Rough figures, taken from calculations and perturbed at random

When the carbon–calcium complex (C$_\text{O}$–Ca$_\text{Zr}$) in baddeleyite (ZrO$_2$) is calculated with approximate hybrid DFT (HSE06), the complex binding energy (C$_\text{O}^{0}$ + Ca$_\text{Zr}^{-2}$ ⇌ (C$_\text{O}$–Ca$_\text{Zr}$)$^{-2}$, positive means attraction) is 0.14 eV.
We ran approximate hybrid DFT (HSE06) on F on O's site next to N on O's site in InGaZnO4 (P2/m) (an ordered alloy) and found that its complex binding energy (F$_\text{O}^{+1}$ + N$_\text{O}^{-1}$ ⇌ (F$_\text{O}$–N$_\text{O}$)$^{0}$, positive means attraction) is 0.66 eV.
When the fluorine–oxygen complex (F$_\text{S}$–O$_\text{S}$) in 2H-MoS$_2$ (P6$_3$/mmc) is calculated with approximate hybrid DFT (HSE06), the complex binding energy (F$_\text{S}^{-1}$ + O$_\text{S}^{0}$ ⇌ (F$_\text{S}$–O$_\text{S}$)$^{-1}$, positive means attraction) is 0.26 eV.
When migration of the Ca$_\text{Y}$–Vac$_\text{Y}$ pair in YOF (R$\bar{3}$m) (rhombohedral, charge state -4) is calculated with approximate DFT (r2SCAN) (remark: The guest and the vacancy have formal charges of one sign, so they may repel, and be kept together only by the definition), the migration barrier within the (0 0 1) plane is 3.14 eV.